# Estimates from a network trained on simulations (not calculations)

With ML-r2SCAN+rVV10, we obtain for amorphous Ga0.77Ge0.23O1.615 (remark: a learned potential made the glass) a density of 5.01 g/cm^3.